Properties predicted by machine learning (not calculations):

With ML-BEEF-vdW, on RPBE's structures, we obtain for the (101) face of La2Sn [I4/mmm, No. 139] a ΔE_CO* (BEEF-vdW) of -2.24 eV. With an ML model of the study of adsorption in HSE06 (starting from r²SCAN's structures), we obtain for the (110) surface of Sr2GaSn [Fm-3m] a SH adsorption energy (HSE06) of -1.58 eV.